Neural-network predictions (not simulated directly):

ML-r2SCAN+rVV10 run on Zr2Ge3Bi3 in Pmmm finished: resistivity times mean free path along best axis = 10.9 ×10⁻¹⁶ Ω m²